Neural-network predictions (not calculations)

We ran ML-HSE06 on Zr_Y in monoclinic AlYO3 (space group P21/m, #11) (remark: further charges may be stable) and found that its transition level above valence band (+1/0) is 5.27 eV.

When Sn_In in orthorhombic In2Sr3P4 (space group Pnnm, #58) is calculated with ML-DD-RSH-CAM (remark: further charges may be stable), the transition level above valence band (+1/0) is 1.39 eV.

We ran ML-HSE06 on Sc_Se in monoclinic Ga7ScSe20 (space group Cm, #8) (remark: further charges may be stable) and found that its transition level above valence band (+1/0) is 1.07 eV.

We ran ML-HSE06 on F on O's site in TiSn3O8 (space group Immm) (remark: further charges may be stable) and found that its transition level above valence band (+1/0) is 3.07 eV.

When Cr_In in monoclinic In2Ba3As4 (space group C2/c, #15) is calculated with ML-r2SCAN+rVV10 with HSE06 band edges (remark: further charges may be stable), the transition level above valence band (+1/0) is 0.27 eV.

When Nb on Hf's site in NaScHf2S6 (space group P-31m) is calculated with ML-r2SCAN+rVV10 with HSE06 band edges (remark: further charges may be stable), the transition level above valence band (+1/0) is 1.38 eV.

When Cl_O in orthorhombic Be6SiO8 (space group Pmn21, #31) is calculated with ML-r2SCAN with HSE06 band edges (remark: further charges may be stable), the transition level above valence band (+1/0) is 6.76 eV.

We ran ML-HSE06 on Tl_Cu in monoclinic CdCu2SiSeS3 (space group Cm, #8) (remark: further charges may be stable) and found that its transition level above valence band (+1/0) is 1.49 eV.